Formula & Symmetry & System & Theory & Estimated band gap energy at the crystal face [eV] \\
\hline
VCdLiO4 (110) & Cmcm & - & ML-r2SCAN meta-GGA & 3.37 \\
litidionite (CuNaKSi4O10) & - & (001) slab & ML-r2SCAN meta-GGA & 1.40 \\
Mn3MgO7 (011) & Pnma & - & ML-r²SCAN+U & 1.00 \\
KMg2O3H3 (001) & P21/m & - & ML-r²SCAN+rVV10 & 3.70 \\
WGd2O6 (010) & P212121 & - & ML-r2SCAN meta-GGA & 3.45 \\
LiZn4B3O9 (101) & P2/c & - & ML-r2SCAN meta-GGA & 3.31 \\
Y3NTe3 & P21/c & (11-1) surface & ML-r2SCAN meta-GGA & 1.28 \\
Ba3ReH8C5N5 & Pmn21 & (100) surface & ML-r2SCAN meta-GGA & 2.03 \\
Ni2Cu2Mg3Ca3O10 (101) & P-1 & - & ML-r2SCAN meta-GGA & 0.68 \\
Sc2Mg2O5 (001) & P21/c & - & ML-r2SCAN meta-GGA & 4.17 \\
Ta2CaO6 (10-11) & P-31m & - & ML-r2SCAN meta-GGA & 4.25 \\
BeHg3S4 (102) & I-42m & - & ML-r²SCAN+rVV10 & 0.70 \\
CoMg14CaO16 (012) & Pmmm & - & ML-r²SCAN+U+rVV10 & 2.87 \\
ScLuO3 (010) & P212121 & - & ML-r2SCAN meta-GGA & 3.66 \\
NiCa2SeO6 (10-14) & R-3m & - & ML-r²SCAN+U & 2.04 \\
Be2Ca2NaSb3 (100) & P42/m & - & ML-r2SCAN meta-GGA & 0.61 \\